Estimates for ideal, clean interfaces

Q: What does surrogate r²SCAN+rVV10 give for Fm-3m Pb(111) deposited on P21/c Co2Al9(101)?
A: The W_sep is 1.79 J/m2.

Task: estimate the surrogate r²SCAN+rVV10 result for P42/mnm SnO2(100) on C2/m In2Si2O7(010).
Answer: W_sep 0.95 J/m2

Task: estimate the surrogate r²SCAN+rVV10 result for Pm-3m TiRu(110) deposited on Fd-3m Bi2Ru2O7(100).
Answer: W_sep 3.75 J/m2

Q: What does surrogate r²SCAN+rVV10 give for Fm-3m HfN(100) deposited on P6/mmm BaAg5(10-10)?
A: The W_sep is 1.7 J/m2.

Q: What does surrogate r²SCAN+rVV10 give for C2/m Ni3Sn4(001) deposited on P4/nmm SrHCl(001) (remark: this method failed a lab check: work of separation)?
A: The W_sep is 0.33 J/m2.

Q: What does surrogate r²SCAN+rVV10 give for I4/mmm NbGa3(001) deposited on Im-3m Fe(110)?
A: The W_sep is 3.77 J/m2.

Q: What does surrogate r²SCAN+rVV10 give for P42/mnm TaO2(100) deposited on Fm-3m InTe(111)?
A: The W_sep is 0.44 J/m2.

Task: estimate the surrogate r²SCAN+rVV10 result for I-42d ZnGeP2(110) deposited on Pm-3m CsBr(110).
Answer: W_sep 0.27 J/m2